These calculated values have been blurred a little, so none is exact.

Modelling Si0.46875Ge0.53125/Si0.96875Ge0.03125 on Si0.75Ge0.25(001) with approximate HSE06 + spin-orbit coupling, one finds that the electron barrier from the first layer into the second is about -0.63 eV.
With approximate dielectric-dependent hybrid + spin-orbit coupling, the electron barrier from the first layer into the second for Na0.5Ag0.5NbO3/LaAlO3 on Na0.5Ag0.5NbO3(001) (remark: this method failed a lab check: barrier for electrons) is about 2.13 eV.
With approximate HSE06 + spin-orbit coupling, the electron barrier from the first layer into the second for the junction between Al₀.₈₁₂₅Ga₀.₁₈₇₅As₀.₈₇₅P₀.₁₂₅ and InAlAs (6.25% In) grown on GaAs(001) is -0.12 eV.
Density functional theory with approximate dielectric-dependent hybrid + spin-orbit coupling puts the electron barrier from the first layer into the second for the junction between KTaO₃ and CaHfO₃ grown on KTaO₃(001) (remark: this method failed a lab check: barrier for electrons) at 2.8 eV.
Using approximate HSE06 + spin-orbit coupling, we find that the electron barrier from the first layer into the second for the junction between AlGaN (56.25% Al) and InAlN (6.25% In) grown on AlN(0001) is 0.48 eV.
For reference, the approximate HSE06 + spin-orbit coupling electron barrier from the first layer into the second for the junction between HgMgTe (37.5% Hg) and CdMgTe (68.75% Cd) grown on Hg₀.₃₇₅Mg₀.₆₂₅Te(001) is about 0.03 eV.
For the electron barrier from the first layer into the second for In0.0625Al0.125Ga0.8125N/In0.125Al0.5625Ga0.3125N on GaN(0001), the approximate HSE06 + spin-orbit coupling value is about 0.19 eV.
Based on approximate dielectric-dependent hybrid + spin-orbit coupling, the electron barrier from the first layer into the second for the junction between AgSbO₃ and LaAl₀.₇₅Sc₀.₂₅O₃ grown on LaAl₀.₇₅Sc₀.₂₅O₃(001) (remark: this method failed a lab check: barrier for electrons) is estimated at 4.1 eV.
The entry for the junction between InAlAs (25% In) and InAlAs (12.5% In) grown on GaAs(001) records the approximate HSE06 + spin-orbit coupling electron barrier from the first layer into the second as about -0.18 eV.
Approximate HSE06 + spin-orbit coupling | the junction between InAlAs (31.25% In) and In₀.₁₈₇₅Ga₀.₈₁₂₅As₀.₃₇₅Sb₀.₆₂₅ grown on InP(001) | electron barrier from the first layer into the second | about -0.34 eV
The approximate dielectric-dependent hybrid + spin-orbit coupling prediction for the electron barrier from the first layer into the second of the junction between β-Al₁.₅In₀.₂₅Ga₀.₂₅O₃ and β-(Al₀.₂₅Ga₀.₇₅)₂O₃ grown on β-Al₁.₅In₀.₂₅Ga₀.₂₅O₃(001) is about -0.10 eV.
